# A fitted model's guesses for real and hypothetical materials

ML-r²SCAN+rVV10 with HSE06 band edges predicts that Ir(111)/Na$_2$O(110) has an electron barrier of 1.2 eV. ML-r²SCAN+rVV10 with HSE06 band edges predicts that Sn(100)/LaScO$_3$(100) has an electron barrier of 2.2 eV. ML-r²SCAN+rVV10 with HSE06 band edges predicts that Mo(110) on BaWO4(101) (scheelite structure) has an electron barrier of 1.6 eV. ML-r²SCAN+rVV10 with HSE06 band edges gives Fe(110)/ZrO2-ended BaZrO$_3$(001) an electron barrier of 1.3 eV. ML-r²SCAN+rVV10 with HSE06 band edges gives Os(0001) on TiO2(101) (anatase structure) an electron barrier of 0.3 eV. ML-r²SCAN+rVV10 with HSE06 band edges gives Os(0001)/AlF$_3$(01$\bar{1}$2) an electron barrier of 2.4 eV. ML-r²SCAN+rVV10 with HSE06 band edges predicts that Pt(001)/α-cristobalite-structured SiO$_2$(001) has an electron barrier of 4.1 eV. ML-r²SCAN+rVV10 with HSE06 band edges predicts that V(110) on CdF2(111) (fluorite structure) has an electron barrier of 0.2 eV. ML-r²SCAN+rVV10 with HSE06 band edges predicts that Tl(0001) on K-ended KMgF3(001) (cubic perovskite structure) has an electron barrier of 4.6 eV. ML-r²SCAN+rVV10 with HSE06 band edges predicts that Pb(111) on YAlO3(100) (orthorhombic perovskite structure) has an electron barrier of 3.1 eV. ML-r²SCAN+rVV10 with HSE06 band edges predicts that Pt(001)/rutile-structured TiO$_2$(100) has an electron barrier of 0.6 eV. ML-r²SCAN+rVV10 with HSE06 band edges gives Ir(111)/Ta$_2$O$_5$(110) an electron barrier of 2.3 eV. ML-r²SCAN+rVV10 with HSE06 band edges gives AgMg(110)/GaPO$_4$(01$\bar{1}$2) an electron barrier of 2.0 eV. ML-r²SCAN+rVV10 with HSE06 band edges gives Zn(0001)/α-cristobalite-structured SiO$_2$(111) an electron barrier of 4.7 eV. ML-r²SCAN+rVV10 with HSE06 band edges predicts that Nb(110)/LiGaO$_2$(010) has an electron barrier of 0.9 eV. ML-r²SCAN+rVV10 with HSE06 band edges predicts that Cu(111) on LaInO3(001) (orthorhombic perovskite structure) has an electron barrier of 1.6 eV. ML-r²SCAN+rVV10 with HSE06 band edges gives Y(0001) on Bi2O3(−101) (bismite structure) an electron barrier of 1.1 eV. ML-r²SCAN+rVV10 with HSE06 band edges predicts that V(110)/ZnO(11$\bar{2}$0) has an electron barrier of -0.3 eV. ML-r²SCAN+rVV10 with HSE06 band edges predicts that Pd(001) on LaPO4(001) (monazite structure) has an electron barrier of 3.9 eV. ML-r²SCAN+rVV10 with HSE06 band edges predicts that TiAl(101)/LaInO$_3$(001) has an electron barrier of 0.7 eV. ML-r²SCAN+rVV10 with HSE06 band edges gives Na(110) on GeO2(100) (rutile structure) an electron barrier of -0.3 eV. ML-r²SCAN+rVV10 with HSE06 band edges predicts that Sb(0001)/LiTaO$_3$(10$\bar{1}$0) has an electron barrier of 1.8 eV. ML-r²SCAN+rVV10 with HSE06 band edges predicts that Ir(001)/BeO(11$\bar{2}$0) has an electron barrier of 5.7 eV. ML-r²SCAN+rVV10 with HSE06 band edges predicts that Ni(111)/TeO$_2$(100) has an electron barrier of 2.0 eV.